Predictions of a model fitted to DFT (not calculations)

[ML-r2SCAN+rVV10 with HSE06 band edges] Ba2InSiN in P21/m, Ba vacancy, in the growth that favours it most (remark: further charges may be stable): midgap formation energy = 2.86 eV
[an ML model of a learned potential] glassy Te0.63S0.37: ρ = 4.90 g cm⁻³
[ML-DFT-r2SCAN] K2AcBe2H9 in Pnma: hole effective mass m_h* = 2.91 mₑ
[ML-r2SCAN+rVV10 with HSE06 band edges] Cu(001) in contact with α-silicon nitride-type Si3N4(10−10): electron barrier height = 4.03 eV
[ML-DFT-r2SCAN] fluorine in copper at 450 K: free energy change per solute atom on segregation from the bulk to grain boundaries = -0.99 eV
[ML-DFT-r2SCAN] Ag2La2In in C2/c, monoclinic: predicted band gap = 0.00 eV
[ML-DFT-r2SCAN] Ta4Ti2PtC5 in P63mc, hexagonal: shear elastic modulus = 152 GPa
[ML-DFT-HSE06] Ba2La2Se4S5 in P-421m, tetragonal: predicted band gap = 1.93 eV
[ML-r2SCAN with HSE06 band edges] Zn4Sb2O9 in P-3c1, trigonal, point defect F_O, under the most favorable growth conditions for the defect (remark: further charges may be stable): midgap formation energy = -0.63 eV
[an ML model of a dielectric-dependent hybrid with spin–orbit coupling] SrSnO3/LaSc0.5Lu0.5O3 on Ca0.5Pb0.5Sn0.5Ti0.5O3(001) (remark: this method failed a lab check): barrier height for electrons going from the first layer to the second layer = 2.88 eV
[ML-DFT-r2SCAN] Pd2In2Al in P-3m1: Drude plasma frequency = 5.79 eV
[ML-DFT-r2SCAN] Zn2Ge3O8 in P-3, (0001) surface: valence band maximum below the vacuum level = 6.85 eV
[ML-DFT-r2SCAN] V15CuRh9N2 in Pm, monoclinic: predicted band gap = 0.00 eV
[ML-r2SCAN+rVV10] Pa-3 RuS2(100) on P-43m Cu3VSe4(110) (remark: this method failed a lab check): work of separation per unit area = 1.00 J/m²
[ML-r2SCAN+rVV10 with HSE06 band edges] Pd5B2(100) (C2/c)/MgPdF6(01-12) (R-3) (remark: this method failed a lab check): electron barrier height = 0.88 eV
[ML-DFT-r2SCAN] S15Zr16O45(TeO3) in C2, monoclinic, (1 0 -1)-oriented surface: specific surface energy = 0.53 J/m²
[ML-DFT-r2SCAN] La4O4Te3(0 1 2) in Amm2, orthorhombic, from the bulk band edges: valence band maximum below the vacuum level = 4.31 eV
[ML-r2SCAN+rVV10 with HSE06 band edges] InSe(0001) (P63/mmc)/LaAlO3(100) (Pm-3m) interface: barrier height for holes going from the film to the substrate = 0.88 eV
[ML-r2SCAN+rVV10] LiScHfS4 in Imma: isotopically pure average lattice thermal conductivity at 300 K (r2SCAN, BTE) = 5.9 W/mK
[ML-DFT-r2SCAN] glassy Hf0.46Ge0.43Al0.11O1.94 (remark: a learned potential made the glass): total dielectric constant (electronic + ionic) = 12.3
[ML-DFT-r2SCAN] Sn2PBO6 in P63/m, hexagonal: K_0 = 26.8 GPa
[ML-RPBE] ZrW2(0 1 0) in Pc, monoclinic: RPBE E_ad(CH3) = -0.15 eV
[ML-DFT-r2SCAN] Sc4SiS in P-3m1, neutral Si vacancy, Si-rich: ΔE_f = 3.16 eV
[ML-DFT-r2SCAN] Mo3Ta on amorphous ZrO2 (remark: a learned potential made the glass): work of separation W_sep without relaxation = 3.10 J/m²